Neural-network predictions

Within ML-r2SCAN, LiBiSe2 (space group P2/c, no. 13) is found to have a r2SCAN high-frequency relative permittivity of 12.7. Within ML-r²SCAN+rVV10, silver gallium disulfide (space group P63/mmc, no. 194) is found to have a total (electronic + ionic) dielectric constant of 15.5. Within ML-r2SCAN, crystalline Cr3Pt deposited on Al2O3 (remark: a learned potential made the glass) is found to have a W_sep (unrelaxed) of 2.47 J m⁻². InGa7Sb2As6 (space group P-43m) was studied in ML-r²SCAN+rVV10, where its mean linear CTE at 300 K equals 6.3 10⁻⁶/K. Within ML-r²SCAN+rVV10 with HSE06 band edges, monoclinic YVO4(11-1) covered by hexagonal Zr(0001) (remark: this method failed a lab check) is found to have an n-SBH of 0.32 eV. Within ML-r²SCAN+rVV10, amorphous Fe27Ga5Te68 (remark: a learned potential made the glass) is found to have a modulus of elasticity in tension of 25.1 GPa. NaGdSe2 (space group R-3m, no. 166) was studied in ML-r²SCAN+rVV10 (remark: without LO-TO splitting), where its highest Γ-point phonon frequency equals 191 1/cm. amorphous Al0.52Si0.36Zr0.12OxNy (N/(N+O) = 0.5) was studied in ML-r²SCAN with HSE06's shift (remark: a learned potential made the glass; this method failed a lab check), where its predicted Eg (Tauc) equals 3.93 eV. Within ML-HSE06, Li2AsO2N (space group Cmc21) is found to have an optical permittivity ε_opt of 3.06. Within ML-r²SCAN+rVV10, Cu2Ga2Se3S (space group C2, no. 5) is found to have a formation energy of -0.59 eV atom⁻¹. Ta on ZnO(0001) was studied in ML-r²SCAN with HSE06 band edges (remark: this method failed a lab check), where its n-SBH equals -0.52 eV. a SrPdMnTcO6(101) slab (space group Pc, no. 7) was studied in ML-r2SCAN, where its E_surf equals 0.98 J m⁻². Within ML-HSE06, Al4BiAs3 (space group P-43m, no. 215) is found to have a predicted Eg of 1.03 eV. Within an ML model of the study of adsorption in HSE06 (starting from r²SCAN's structures), an aluminum(III) oxide(10-10) slab (space group P3121, no. 152) is found to have an energy of adsorption of NH3 from the Heyd–Scuseria–Ernzerhof (HSE06) functional of -1.67 eV. Within ML-r2SCAN, amorphous Mg73Mo22Ta5 oxide (remark: a learned potential made the glass) is found to have a low-frequency dielectric constant of 13.2. Within ML-r2SCAN, ScCo (space group Pm-3m) is found to have a bulk resistivity at room temperature of 6.6 μΩ-cm.